Crystal	Space group	Case	Functional	Ionization potential [eV]
Sb2S5	Fdd2	(010) surface, from the bulk band edges	ML-DFT-HSE06	6.45